Rough figures, taken from calculations and perturbed at random.

In approximate hybrid DFT (HSE06), the segregation energy (from the interior of Si) associated with S in place of Ge or Si at the interface of Si on Si0.75Ge0.25(001) (1.66×10¹⁴ per cm²) (remark: the alloy is an ordered stand-in) is about -0.11 eV.
Applied to the (In_Cd–Na_Cd) defect complex in cadmium telluride (CdTe), approximate hybrid DFT (HSE06) gives the binding energy (positive if they attract) (In_Cd(+1) + Na_Cd(-1) → In_Cd–Na_Cd(0)) as about 0.21 eV.
Evaluating the lowest energy found relative to the nearest pair (charge 0, 4.03 Å apart) for the (N_O–Ti_In) defect complex in bixbyite indium oxide with approximate DFT (r2SCAN) gives 0.19 eV.
The entry for the (N_O–N_O) defect complex in alpha-quartz germanium dioxide (P3121) records the approximate hybrid DFT (HSE06) binding energy (positive if they attract) (N_O(0) + N_O(+1) → N_O–N_O(+1)) as about 2.9 eV.
If you need the binding energy (positive if they attract) (between neutral defects) for In on Ga's site next to Mg on Ga's site in wurtzite GaN (P63mc) (remark: a level of In_Ga–Mg_Ga(0) may be missing), approximate hybrid DFT (HSE06) gives about -0.10 eV.
